the InP(110)/HfS₂(0001) interface was studied in ML-r²SCAN+rVV10 with HSE06 band edges, where its valence offset (film less substrate) equals 1.14 eV. Within ML-r²SCAN+rVV10 with HSE06 band edges, the Sr₂PdO₃(001)/La₂O₂Te(103) interface, lattice match 2 is found to have a valence offset (film less substrate) of -1.11 eV. the ZnGa₂Se₄(100)/tetragonal BaTiO₃(100) interface was studied in ML-r²SCAN+rVV10 with HSE06 band edges, where its valence offset (film less substrate) equals -0.43 eV. the LaCuO₂(01-12)/CsPbF₃(100) interface, lattice match 3 was studied in ML-r²SCAN+rVV10 with HSE06 band edges, where its valence offset (film less substrate) equals -0.09 eV.